Read every value below as a machine-learned estimate of what the stated method would give, not as a calculation or measurement. Some random noise has been added.

The short answer is that the estimated HSE06 association energy (energy released on pairing, with all species neutral) for a pair of adjacent defects in Ge comprising a single Li interstitial and interstitial Zr is 0.6 eV.
According to estimated r2SCAN, the interfacial work of separation (both surfaces relaxed, impurity retained by the one that binds it more strongly) for the Co(0001)/N-ended MoN(11-20) (δ-MoN structure) interface with 11.6 atoms of Cl per square nanometre (remark: not checked against measurements) equals 0.84 J/m².
Within estimated HSE06, the pair binding energy for the Fe-on-Ge substitution and a vacant lattice site side by side in germanium (remark: all defects neutral) comes to 1.68 eV.
The work of separation after relaxation for the In(101)/ScPO4(100) (zircon structure) interface after the addition of S at a dose of 1.3e15 cm^-2 (remark: not checked against measurements), according to estimated r2SCAN, is 0.2 J/m².
Estimated r2SCAN+rVV10 film-substrate work of separation (including relaxation, with the impurity remaining on the surface where it is more stable) for K(110)/YB6(111) (calcium hexaboride structure) with C at an areal density of 6.2 nm^-2 between film and substrate (remark: this method has passed no lab check, and failed one on pairs that react): 0.9 J/m².
With the estimated HSE06 functional, the neutral-pair binding energy for Mn occupying one Si site next to substitutional Re in Si (Fd-3m) works out to 1.5 eV.
Entry for the Ir(001)/Bi2O3(010) (bismite structure) junction incorporating Cl at an areal density of 4.1 nm^-2 (remark: not checked against measurements): estimated r2SCAN work of separation (relaxed separated slabs minus the joined interface, per unit area, with the impurity on its preferred side) = 0.2 J/m2.
With the estimated r2SCAN+rVV10 functional, the separation energy per unit area (after relaxation, impurity kept on the side that minimizes the energy) for Os(0001)/MoN(0001) (δ-MoN structure) with S at an areal density of 9.4 nm^-2 between film and substrate (remark: this method has passed no lab check, and failed one on pairs that react) works out to 1.5 J/m².
